Estimates, from a fitted model

Columns: ML-estimated temperature of fusion [K]; ML-estimated enthalpy of formation [eV/at.]; ML-estimated volume per atom [Å³]
tellurium dichloride = 480, -0.51, 30
F₂₄K₈Sn₃Zr = 950, -3.1, 15.3
Au₂Cl₃Cs = 520, -0.9, 30
As₂Cu = 860, -0.07, 18.4
Au₂Ga₅Ni₁₃Pb = 1200, -0.25, 12.7
TlI3 = 490, -0.34, 41
cesium hydrosulfide = 620, -0.9, 27
Cl₆MnNa₂ = 600, -1.5, 24
Cl₈Fe₃Hg = 760, -1.1, 23
O₃V₅ = 2200, -1.7, 10.3
Sr2ZrF8 = 1200, -4.2, 13.6
As₁₁Na₃ = 690, -0.20, 26
Hf₂Ni₇ = 1800, -0.49, 12.6
LaN₂ = 1700, -1.0, 14.4
Lu₇RbSe₁₁ (Cmce, orthorhombic) = 1900, -2.0, 28
CuGa₀.₅₆In₀.₄₄Se₂ = 1200, -0.55, 23